# Output of a DFT surrogate for possibly hypothetical materials

Compound	Space group	Functional	m_h* [m₀]
Ga4As3HF22	Pbcm	ML-r2SCAN+rVV10	11
ThSe3	P21/m	ML-r2SCAN+rVV10	1.3